Estimated by a model fitted to DFT

formula	space group	system	theory	remark	result
bulk 2H-WS2	-	nearest-neighbour configuration of Hf substituting for W and In on the W sublattice	surrogate HSE06	shallow levels aren't counted	(-2/-3) level measured from the valence band maximum 1.08 eV
4H-SiC	-	complex of substitutional Bi on the C sublattice and Cl in place of one C atom	ML-HSE06	shallow levels aren't counted	+3/+2 level relative to the VBM 1.35 eV
c-Si	-	Na atom at an interstitial site beside a Pd atom occupying a Si site	surrogate HSE06	shallow levels aren't counted	0/-1 ionization level above the VBM 0.94 eV
crystalline InGaZnO4, with Ga and Zn ordered in rows	-	substitutional Al on the Ga sublattice next to Ca in place of one Ga atom	ML-estimated HSE06	shallow levels aren't counted	location of ε(+1/0) above the valence band edge 0.19 eV
HfSiO4	I41/amd	B_Hf-C_O pair	ML-predicted HSE06	shallow levels aren't counted	transition level above valence band (-3/-4) 7.2 eV
alpha-quartz GeO2	-	single F interstitial with one N atom in an interstitial position as its nearest neighbour	ML-predicted HSE06	shallow levels aren't counted	-1/-2 charge-state transition energy above the VBM 4.33 eV
zinc-blende SiGe	-	complex of N at a Si site and a Be_i interstitial, an ordered alloy	ML-HSE06	shallow levels aren't counted	transition level above valence band (0/-1) 0.79 eV
monoclinic Ga2O3	-	1NN complex of the S-on-O substitution with substitutional Si on the O site	surrogate HSE06	shallow levels aren't counted	transition level above valence band (+6/+4) 1.03 eV
α-Al2O3	-	Ge substituting for Al and substitutional Sn on the Al site side by side	surrogate HSE06	shallow levels aren't counted	ε(+2/0) − E_V 4.99 eV
cubic CaF2	-	Na_Ca-W_Ca complex	estimated HSE06	shallow levels aren't counted	+1/0 thermodynamic level (from VBM) 5.72 eV
monoclinic ZrO2	P21/c	Ge_Zr-Si_Zr pair	ML-estimated HSE06	shallow levels aren't counted	0/-2 thermodynamic level (from VBM) 3.73 eV
Hf0.5Zr0.5O2 in hafnia's polar orthorhombic form, with Hf and Zr in alternate (001) planes	-	W at a site normally held by Hf and an extra Fe atom between lattice sites on neighbouring sites	ML-estimated HSE06	shallow levels aren't counted	-1/-2 ionization level above the VBM 4.8 eV
α-quartz SiO2	P3221	Ag_Si-Sb_Si complex	ML-HSE06	shallow levels aren't counted	(-1/-2) level measured from the valence band maximum 3.47 eV
tetragonal SrTiO3	-	Mg on the Sr site paired with Se at an O site	estimated HSE06	shallow levels aren't counted	ε(+6/+4) referenced to the valence band edge 0.67 eV
alpha-SnO	-	first-neighbour pair formed by the N-on-O substitution and Re on the Sn sublattice	ML-HSE06	shallow levels aren't counted	+2/+1 charge-state transition energy above the VBM 0.52 eV
cubic BN	-	F substituting for N as a nearest neighbour of a single Y atom replacing B	ML-predicted HSE06	shallow levels aren't counted	+2/+1 charge-state transition energy above the VBM 3.14 eV